Q: What does ML-r2SCAN meta-GGA give for the (201) surface of Ba3ZnO4 (Cmmm)?
A: The valence band maximum below the vacuum level is 3.1 eV.

Q: What does ML-r2SCAN meta-GGA give for the (111) face of Cu₄TiSe₄ (P4̄3m)?
A: The valence band maximum below the vacuum level is 5.1 eV.

Task: estimate the ML-r2SCAN meta-GGA result for the (112̄0) face of RaPdF₆ (R3̄m).
Answer: valence band maximum below the vacuum level 8.8 eV

Q: What does ML-r2SCAN meta-GGA give for the (101) surface of MnPrH5 (P21) (remark: 4f levels left out)?
A: The valence band maximum below the vacuum level is 4.1 eV.

Task: estimate the ML-r2SCAN+rVV10 result for the (102) face of Sr₁₂Mg₆P₄As₂Se₉ (C2/m).
Answer: valence band maximum below the vacuum level 3.7 eV

Q: What does ML-r2SCAN+U give for the (0001) face of Ag₂BaMnV₂O₈ (P3̄)?
A: The valence band maximum below the vacuum level is 4.6 eV.

Task: estimate the ML-r2SCAN meta-GGA result for the (112) face of LiYSnSeO₆ (C2/m).
Answer: valence band maximum below the vacuum level 6.1 eV

Q: What does ML-r2SCAN+rVV10 give for the (221) surface of Na6SbH2I (Fm-3m)?
A: The valence band maximum below the vacuum level is 3.1 eV.

Q: What does ML-r2SCAN meta-GGA give for the (101) face of Ba₂ZrSe₄ (I4̄2m)?
A: The valence band maximum below the vacuum level is 5.0 eV.

Task: estimate the ML-r2SCAN+rVV10 result for the (001) face of AlOI (aluminium oxyiodide) (P4/nmm).
Answer: valence band maximum below the vacuum level 6.0 eV

Task: estimate the ML-r2SCAN+U result for the (101̄) face of La₂CuZnO₅ (P2/c).
Answer: valence band maximum below the vacuum level 4.9 eV

Q: What does ML-r2SCAN+rVV10 give for the (310) face of Rb₂HgTeS (P2₁/m)?
A: The valence band maximum below the vacuum level is 4.2 eV.

Q: What does ML-r2SCAN meta-GGA give for the (210) face of Ba₂SrWO₆ (Fm3̄m)?
A: The valence band maximum below the vacuum level is 4.4 eV.

Task: estimate the ML-r2SCAN+rVV10 result for the (100) face of PbS₃ (Aea2).
Answer: valence band maximum below the vacuum level 5.0 eV

Q: What does ML-r2SCAN+rVV10 give for the (111) face of Ca₂Ge (dicalcium germanide) (Fm3̄m)?
A: The valence band maximum below the vacuum level is 2.8 eV.

Q: What does ML-r2SCAN meta-GGA give for the (100) surface of ZnHfN2 (I41/amd)?
A: The valence band maximum below the vacuum level is 4.0 eV.

Q: What does ML-r2SCAN meta-GGA give for the (0001) face of CdInTcO₆ (P3̄1c)?
A: The valence band maximum below the vacuum level is 7.3 eV.

Task: estimate the ML-r2SCAN+rVV10 result for the (1-11) surface of CsBe10AgTe6Se6 (P-1).
Answer: valence band maximum below the vacuum level 5.0 eV

Task: estimate the ML-r2SCAN meta-GGA result for the (110) surface of SrBi2O4 (Pnma).
Answer: valence band maximum below the vacuum level 4.8 eV

Task: estimate the ML-r2SCAN meta-GGA result for the (213̄0) face of ordered Sc₀.₅Ga₀.₅N (P6₃mc).
Answer: valence band maximum below the vacuum level 4.7 eV

Task: estimate the ML-r2SCAN meta-GGA result for the (011) face of AgPaTeO₆ (Imma).
Answer: valence band maximum below the vacuum level 5.3 eV

Q: What does ML-r2SCAN+rVV10 give for the (111) face of Mn(SGeN)₂ (C2/m)?
A: The valence band maximum below the vacuum level is 5.3 eV.

Task: estimate the ML-r2SCAN meta-GGA result for the (022̄7) face of NiGd₇I₁₂ (R3̄).
Answer: valence band maximum below the vacuum level 3.8 eV

Task: estimate the ML-r2SCAN+D4 result for the (301̄) face of LiAg₃Hg₂S₄ (C2/m).
Answer: valence band maximum below the vacuum level 5.5 eV